Surrogate-model predictions for materials that may not exist

Calculations on P63/mmc InGaO3(11-20)/R-3m Sb2Te3(0001), coincidence cell 2 with ML-r2SCAN+rVV10 (remark: this method failed a lab check) yield a work of separation W_sep of 0.5 J m-2.
Calculations on the (1 0 3) surface plane of TaNb2Ac3O12 [I41/amd] with ML-r2SCAN meta-GGA yield an ionization potential of 6.1 eV.
Calculations on Np vacancy in KRbNp2Fe2N6 [P1] (in the growth that favours it most) with ML-r2SCAN with HSE06 band edges (remark: further charges may be stable) yield a formation energy ΔEf with the Fermi level at the center of the bandgap of 4.2 eV.
Calculations on the (1 1 0) surface plane of Ti2MnBe [Fm-3m] with ML-r2SCAN meta-GGA yield a surface energy γ of 2.2 J m-2.